{"compound": "cobalt-boron-phosphorus glass (63 at.% Co, 24 at.% B and 13 at.% P)", "method": "ML-r2SCAN meta-GGA", "remark": "a learned potential made the glass", "per-atom formation energy [eV per atom]": -0.10}
{"compound": "Be2InSi2N5", "space_group": "R-3m", "method": "ML-r2SCAN meta-GGA", "static dielectric constant κ": 11.4}
{"compound": "Hf4InC2Te", "space_group": "No. 187", "method": "ML-r2SCAN meta-GGA", "predicted E_gap [eV]": 0.00}
{"compound": "GdGaO3(100)/NbAs(001)", "method": "ML-r2SCAN+rVV10", "remark": "this method failed a lab check", "interface separation energy [J/m²]": 2.94}